Predictions of a model fitted to DFT for known or invented materials (not simulated directly)

According to ML-r²SCAN+rVV10, amorphous Si49Zr32La19 oxide (remark: a learned potential made the glass) has a Young's modulus of 85 GPa.
At the ML-r²SCAN+rVV10 level, CuZn(110) on CaMoO4(001) (scheelite structure) (remark: this method failed a lab check) shows a work of separation of 0.5 J/m².
According to an ML model of the study of a defect (r²SCAN, against HSE06's band edges), an interstitial aluminum atom in Hf7SiO16 in P1 (remark: further charges may be stable) has a defect's formation energy in mid-gap, under the growth that favours it of 0.0 eV.
At the ML-r²SCAN level, the NiTaSi (011) surface in Pnma shows an adsorption energy of H by r2SCAN of -1.0 eV.
At the ML-r²SCAN+rVV10 with HSE06 band edges level, I41md NbAs(103) on Pnma Cd2GeAs4(001) (remark: this method failed a lab check) shows an electron barrier of 0.6 eV.
At the ML-r²SCAN level, Ba4InTaO8 in Cmmm shows a shear modulus of 54 GPa.
According to ML-r²SCAN, La2V2GaC in P63mc has an estimated band gap of 0.0 eV.
According to ML-r²SCAN+rVV10, melt-quenched amorphous Ta41B59 (2.301 g/cm3) (remark: a learned potential made the glass) has a Young's modulus of 316 GPa.
At the ML-r²SCAN+rVV10 with HSE06 band edges level, the Pb(111)–Li2SiO3(100) interface shows an electron barrier of 3.5 eV.
According to ML-r²SCAN+rVV10 with HSE06 band edges, Pna21 LiB3O5(100) on Ia-3 Lu2O3(110) has a valence offset (film less substrate) of -1.5 eV.
At the ML-r²SCAN level, Mg2VN3 in Cmc21 shows a hole mass of 1.7 m_e.
According to ML-HSE06+SOC, In0.1875Al0.5625Ga0.25Sb/Zn0.5Cd0.5Se on Al0.125Ga0.875Sb(001) (remark: this method failed a lab check) has an electron barrier from the first layer into the second of -1.0 eV.
At the ML-r²SCAN level, Bi12FeO20 in Cm shows a mean linear thermal expansion at 300 K of 13 ppm/K.
According to ML-r²SCAN+rVV10, the Pd2NiRb2S4 (311) surface in Fmmm has a surface energy of 0.5 J/m².
According to ML-RPBE, the Pd4CuZr (0001) surface in P6/mmm has an adsorption energy of N by RPBE of 1.0 eV.
According to ML-r²SCAN with HSE06 band edges, YC2 on Ga2AsSb(001) (remark: this method failed a lab check) has an electron barrier of -0.1 eV.
At the ML-r²SCAN+rVV10 level, a stack of two V2I2O7F2 monolayers (remark: this method failed a lab check) shows a work of separation of 0.75 J/m².
At the ML-r²SCAN+rVV10 level, CoAl(110) on N-ended MoN(11−20) (δ-MoN structure) (remark: this method failed a lab check) shows a work of separation of 2.3 J/m².
At the ML-r²SCAN+rVV10 level, AgMnRbS2 in Cmme shows a hole mass of 1.5 m_e.
According to ML-r²SCAN+rVV10, ZrNCl monolayer contacted by HfSiS has a unrelaxed work of separation of 0.2 J/m².
According to ML-r²SCAN+rVV10, a Ta2B(001) [I4/mcm]/MoP2(010) [Cmc21] junction (remark: this method failed a lab check) has a work of separation of 3.8 J/m².
At the ML-r²SCAN+rVV10 level, a BaNbO3(100) [Pm-3m]/MoB2(10-11) [R-3m] junction (remark: this method failed a lab check) shows a work of separation of 2.6 J/m².
At the ML-HSE level, TlSbP2O8 in P-3 shows an estimated band gap of 4.6 eV.
At the ML-HSE level, ZnTi2(AsO4)3 in R-3c shows an estimated band gap of 0.0 eV.
According to ML-r²SCAN with hybrid band edges, Al0.5Ti0.5O1.5N0.17/InAlAs2 (remark: a learned potential made the glass; this method failed a lab check) has an electron barrier of 0.7 eV.
At the ML-r²SCAN level, Pd2PtGa in P4/mmm shows a phonon-limited resistivity at 300 K of 19 μΩ cm.
According to ML-r²SCAN, the AgAcS2 (110) surface in P21/c has a surface energy of 0.6 J/m².
At the ML-r²SCAN level, the Fe7Rh6 (10-14) surface in R-3m shows a work function of 4.3 eV.
According to ML-DD-RSH-CAM, Ta vacancy in Ta2O5 in P21 (remark: further charges may be stable) has a transition level above valence band (+1/0) of 1.6 eV.
At the ML-r²SCAN level, melt-quenched amorphous 49ZrO2-30PbO-21TiO2 (mol%) (remark: a learned potential made the glass) shows a static dielectric constant of 24.
At the ML-r²SCAN level, Ni2Si3Ge in Fd-3m shows a phonon-limited resistivity at 300 K of 17 μΩ cm.
At the ML model of the study of adsorption in HSE06+D4 (starting from r²SCAN+rVV10's structures) level, the (010) surface of AgZn2FeS4 in Pmn21 shows an adsorption energy of O by HSE06+D4 of 2.2 eV.